Surrogate-model predictions

Calculations on SrCO3(101)/BaSe(100) with surrogate r2SCAN+rVV10 yield an ideal work of separation (W_sep) of 0.4 J/m2.

Calculations on Pm-3m Ti3InN(100) on Pm-3m NdCd(100) with surrogate r2SCAN+rVV10 yield an ideal work of separation (W_sep) of 2.42 J/m2.

With surrogate r2SCAN+rVV10, we obtain for Im-3m Mo(110) on P63/mmc Pt2B(0001) an ideal work of separation (W_sep) of 5.03 J/m2.

Calculations on ThNi2(10-11)/MgPd(110) with surrogate r2SCAN+rVV10 yield an ideal work of separation (W_sep) of 2.4 J/m2.

Calculations on P63/mmc MnBi(10-10) on Pm-3m NdHg(110) with surrogate r2SCAN+rVV10 yield an ideal work of separation (W_sep) of 1.38 J/m2.

With surrogate r2SCAN+rVV10, we obtain for Ti3AlN(110)/HfB12(110) an ideal work of separation (W_sep) of 5.79 J/m2.

Calculations on SrNb4O6(001)/ZrCoBi(100) with surrogate r2SCAN+rVV10 (remark: this method failed a lab check: work of separation) yield an ideal work of separation (W_sep) of 1.6 J/m2.

Calculations on Pm-3m ZrRu(111) on P4/nmm SmSF(001) with surrogate r2SCAN+rVV10 (remark: this method failed a lab check: work of separation) yield an ideal work of separation (W_sep) of 2.28 J/m2.

Calculations on WSi2(101)/YGe3(010) with surrogate r2SCAN+rVV10 yield an ideal work of separation (W_sep) of 2.43 J/m2.

With surrogate r2SCAN+rVV10, we obtain for K2SiF6(111)/WS2(0001) an ideal work of separation (W_sep) of 0.23 J/m2.

With surrogate r2SCAN+rVV10, we obtain for Ti5Al2C3(0001)/MnIr(110) an ideal work of separation (W_sep) of 4.93 J/m2.

With surrogate r2SCAN+rVV10, we obtain for Pt(111)/Cu2GeTe3(101) an ideal work of separation (W_sep) of 2.16 J/m2.

With surrogate r2SCAN+rVV10, we obtain for NbAu2(10-10)/Nb(100) an ideal work of separation (W_sep) of 4.34 J/m2.

Calculations on CuAu(101) bonded to BeO(10−10) with surrogate r2SCAN+rVV10 (remark: this method failed a lab check: a work of adhesion's change between two substrates) yield a separation work of 0.54 J/m2.

Calculations on YB2(10-11)/PtAl(100) with surrogate r2SCAN+rVV10 yield an ideal work of separation (W_sep) of 3.07 J/m2.

With surrogate r2SCAN+rVV10, we obtain for Co2MnGe(110)/TmIn3(110) an ideal work of separation (W_sep) of 2.46 J/m2.